# Approximate values from a learned model for materials that may not exist

When Y5Mg4Cu in P4/mmm, no. 123 is calculated with ML-r2SCAN, the optical reflectivity R at 450 nm is 49.8 %.

When W3Ir5 in Cmmm, no. 65 is calculated with ML-r2SCAN, the optical reflectivity R at 450 nm is 60.9 %.